Estimated by a model fitted to DFT

## mullite-type Bi2Al4O9(100) on top of tetragonal AlInAs2(112) [zincblende (110)]
ML-predicted r2SCAN+rVV10 results
work of separation (WoS): 0.72 J/m²